Nitrogen at the sulfur position (N_S) in Zn2OS (No. 160) was studied in an ML model of the study of a defect (r2SCAN+rVV10, against HSE06's band edges) (remark: further charges may be stable), where its defect formation energy at mid-gap under the most favorable growth conditions equals 2.1 eV.
Silicon at the aluminum position (Si_Al) in NbAlO4 (No. 109) (under the most favorable growth conditions for the defect) was studied in ML-r2SCAN with HSE06 band edges (remark: further charges may be stable), where its midgap formation energy equals -0.4 eV.